# Learned estimates of DFT results

Y<sub>4</sub>Sb<sub>2</sub>AsSe (No. 160) | ML-r2SCAN+rVV10 | bulk modulus K: 74 GPa
glassy Al-Ge-Se (33 at.% Ge and 27 at.% Se, balance Al) | ML-r2SCAN+rVV10 (remark: a learned potential made the glass) | mass density ρ<sub>m</sub>: 4.16 g/cc
GaBa<sub>2</sub>GeP (No. 11), P vacancy | ML-HSE06 (remark: further charges may be stable) | trap level E<sub>t</sub> − E<sub>v</sub> (+/0): 0.32 eV
Tl2HgPdCl6 (I4/mmm) | ML-HSE06 | electronic dielectric constant: 4.46
PbZnLi<sub>2</sub> (No. 225), Zn and Pb on each other's sites, charge: 0 | ML-r²SCAN | ΔE for site exchange of a nearby atom pair: 0.41 eV
amorphous Ni63Si33Sr4 oxide | ML-r2SCAN with HSE06's shift (remark: a learned potential made the glass; this method failed a lab check) | estimated E<sub>g</sub> (Tauc): 4.59 eV
Zn<sub>2</sub>AuHf (No. 63) | ML-r²SCAN | ω<sub>p</sub>: 4.15 eV
Na3Sc3HfSe8 (R-3m) | ML-r²SCAN | m<sub>h</sub>*: 0.58 m0
TlK<sub>3</sub> (No. 221), (100) surface | ML-r²SCAN | surface formation energy: 0.15 J/m^2
Sc2FeSn2 (C2/m), Fe and Sn on each other's sites, charge: 0 | ML-r²SCAN | ΔE for site exchange of a nearby atom pair: 1.55 eV
melt-quenched amorphous Co-Ta-Nb (27 at.% Ta and 7 at.% Nb, balance Co) | ML-r²SCAN (remark: a learned potential made the glass) | mass density ρ<sub>m</sub>: 11.99 g/cc
glassy aluminum indium zinc oxide (Al<sub>0.48</sub>In<sub>0.28</sub>Zn<sub>0.24</sub>O<sub>1.38</sub>) | ML-r2SCAN+rVV10 (remark: a learned potential made the glass) | mass density ρ<sub>m</sub>: 4.81 g/cc
glassy tellurium germanium lead oxide (Te<sub>0.42</sub>Ge<sub>0.3</sub>Pb<sub>0.28</sub>O<sub>1.72</sub>) | ML-r2SCAN+rVV10 (remark: a learned potential made the glass) | mass density ρ<sub>m</sub>: 6.03 g/cc
amorphous In48Zn39Sn7Zr6 oxide | ML-r2SCAN+rVV10 (remark: a learned potential made the glass) | E<sub>form</sub>: -1.83 eV/atom
SnCoTi<sub>2</sub> (No. 131), (101) surface | ML-r²SCAN | surface formation energy: 1.61 J/m^2
Ba<sub>3</sub>V<sub>2</sub>O<sub>8</sub>(0001) [R-3m] contacted by TiSi(210) [Pnma], lattice match 2 | ML-r2SCAN+rVV10 with HSE06 band edges (remark: this method failed a lab check) | Schottky barrier to the conduction band: 0.94 eV
molybdic anhydride (No. 173) | ML-HSE06 (remark: without LO-TO splitting) | highest Γ-point phonon frequency: 1038 1/cm
LaLuO<sub>3</sub>/Ba<sub>x</sub>Sr<sub>1−x</sub>ZrO<sub>3</sub> (x = 0.5) grown on PbSnO<sub>3</sub>(001) | an ML model of a dielectric-dependent hybrid + spin-orbit coupling (remark: this method failed a lab check) | ΔE<sub>c</sub> (Ba<sub>0.5</sub>Sr<sub>0.5</sub>ZrO<sub>3</sub> relative to LaLuO<sub>3</sub>): -1.93 eV
GaAs<sub>1−x</sub>Sb<sub>x</sub> (x = 0.75)/CdSe grown on CdSe(110) | ML-HSE06 + spin-orbit coupling (remark: this method failed a lab check) | ΔE<sub>v</sub> (GaAs<sub>0.25</sub>Sb<sub>0.75</sub> relative to CdSe): 1.40 eV
PbHf0.25Sn0.75O3/K0.5Na0.5Ta0.75Nb0.25O3 on NaSbO3(001) | an ML model of a dielectric-dependent hybrid + spin-orbit coupling (remark: this method failed a lab check) | ΔE<sub>c</sub> (K<sub>0.5</sub>Na<sub>0.5</sub>Ta<sub>0.75</sub>Nb<sub>0.25</sub>O<sub>3</sub> relative to PbHf<sub>0.25</sub>Sn<sub>0.75</sub>O<sub>3</sub>): -0.45 eV
Ruddlesden–Popper In<sub>2</sub>La<sub>2</sub>BaO<sub>7</sub>, K substituting for Ba, in the growth environment that most promotes this defect | ML-r2SCAN with HSE06 band edges (remark: further charges may be stable) | ΔH<sub>f</sub> (E<sub>F</sub> = E<sub>VBM</sub> + E<sub>g</sub>/2): -0.11 eV
Y<sub>2</sub>TaTi<sub>3</sub>N<sub>2</sub> (No. 166) | ML-r²SCAN | bulk modulus K: 127 GPa
Pd(001) on Zr-ended ZrB2(0001) (aluminium diboride structure) | ML-r2SCAN+rVV10 (remark: this method failed a lab check) | interface separation energy: 5.61 J/m^2
HfTh<sub>2</sub>O<sub>6</sub> (No. 63) | ML-r²SCAN | shear elastic modulus: 83 GPa